Properties predicted by machine learning for materials that may not exist.

* CdZn2TeSe2 in Cmc21: ML-r²SCAN+rVV10 predicted band-gap energy 1.56 eV
* BiCaFO₃Sr in P4/nmm, no. 129: ML-r2SCAN meta-GGA predicted band-gap energy 0.90 eV
* ordered Mg₀.₇₅Hg₀.₂₅Te in I4̄2m, no. 121: ML-r2SCAN meta-GGA predicted band-gap energy 1.90 eV
* CdAlSbSe in Pmn21: ML-r2SCAN meta-GGA predicted band-gap energy 1.21 eV
* Mg₆Rh₅Au intermetallic in Cmmm, no. 65: ML-r2SCAN meta-GGA predicted band-gap energy 0.00 eV
* AcBeI₂N₂Nd in R3̄m, no. 166: ML-r²SCAN+rVV10 (remark: 4f levels left out) predicted band-gap energy 2.20 eV
* AuKBi₂ intermetallic in P4/mmm, no. 123: ML-r²SCAN+rVV10 predicted band-gap energy 0.00 eV
* WCr₂Zn₅ intermetallic in Fmm2, no. 42: ML-r2SCAN meta-GGA predicted band-gap energy 0.00 eV